Estimated by a model fitted to DFT

Calculations on Pd20Te7(11-20) on SnO2(100) with ML-estimated r2SCAN+rVV10 (remark: this method failed a lab check: work of separation) yield a W_sep of 0.8 J/m^2.
With ML-estimated r2SCAN+rVV10, we obtain for Ir2P(110) on TiO2(100) (P42/mnm) (remark: this method failed a lab check: work of separation) a W_sep of 0.7 J/m^2.
Calculations on Ru(10-10) on NbP(001) with ML-estimated r2SCAN+rVV10 yield a W_sep of 5.1 J/m^2.
With ML-estimated r2SCAN+rVV10, we obtain for PdCoO2(01-12) on Ta2C(0001) a W_sep of 4.2 J/m^2.
With ML-estimated r2SCAN+rVV10, we obtain for Nb5N6(0001) on Mg2Si(111) (remark: this method failed a lab check: work of separation) a W_sep of 2.2 J/m^2.
With ML-estimated r2SCAN+rVV10, we obtain for the Bi(0001)/Y2SiO5(001) interface (remark: this method failed a lab check: a work of adhesion's change between two substrates) a W_sep of 0.4 J/m^2.
With ML-estimated r2SCAN+rVV10, we obtain for ZrSi2(010) on HgIn(10-14) a W_sep of 2 J/m^2.
With ML-estimated r2SCAN+rVV10, we obtain for Ru(0001) on orthorhombic BiVO4(010) (remark: this method failed a lab check: work of separation) a W_sep of 1.4 J/m^2.
With ML-estimated r2SCAN+rVV10, we obtain for Ce(001) on Ti-ended Ti2GaC(0001) (211 MAX structure) (remark: this method has passed no lab check, and failed one on pairs that react) a W_sep of 3 J/m^2.
With ML-estimated r2SCAN+rVV10, we obtain for TaB2(10-11) on ScGe2(010) a W_sep of 2.3 J/m^2.
With ML-estimated r2SCAN+rVV10, we obtain for NaRhO2(0001) on InGaP2(112) [zincblende (110)] a W_sep of 0.6 J/m^2.
With ML-estimated r2SCAN+rVV10, we obtain for Ta2N(0001) on BaAg2(011) a W_sep of 2.2 J/m^2.